Calculated results with some random noise added

Formula  Case  Functional  Remark  Transition level above valence band (+1/0) [eV]
monoclinic HfO₂  Nb-for-Hf substitution paired with the F interstitial  approximate HSE  Nb_Hf–F_i can rearrange into a lower defect  0.53